Task: estimate the ML model of the study of adsorption in HSE06+D4 (starting from r²SCAN's structures) result for Ba1 Be3 Se4(010) (P-1, triclinic).
Answer: HSE06+D4 adsorption energy of fluorine -0.03 eV

Q: What does ML-DFT (r2SCAN) give for O8 Si3 Zn2(11-2) (C2/c, monoclinic)?
A: The specific surface energy is 0.94 J m⁻².

Task: estimate the ML-r²SCAN+rVV10 result for TiC(100)/single-layer PdSe2.
Answer: Wad (unrelaxed) 0.98 J m⁻²

Q: What does ML-DFT (r2SCAN) give for P4 Pd4 Zr3 (Immm, orthorhombic)?
A: The electrical resistivity at 300 K is 86 μΩ-cm.

Task: estimate the ML-HSE06 + SOC result for the MgSSe (Se content 12.5%)/Ge heterojunction, strained to InP (110) (remark: this method failed a lab check).
Answer: valence band offset (MgS0.875Se0.125 relative to Ge) -2.43 eV

Q: What does ML-DFT (r2SCAN) give for non-crystalline BSiOxNy (B:Si = 50:50, O:N = 88:12) (remark: a learned potential made the glass)?
A: The static dielectric constant ε0 is 3.88.

Task: estimate the ML-DFT (r2SCAN) result for Ga6 Ta1 Zn1 (P-6m2, hexagonal).
Answer: ωp 4.74 eV

Q: What does ML-DFT (r2SCAN) give for non-crystalline SiSrTaOxNy (Si:Sr:Ta = 70:17:13, O:N = 65:35) (remark: a learned potential made the glass)?
A: The energy of formation is -2.27 eV/atom.